Learned estimates of DFT results (not simulated directly)

ML-r²SCAN+rVV10 predicts that monoclinic In₂Sb₂Au₃S₄ in No. 12 has a plasma energy ħω_p of 2.52 eV.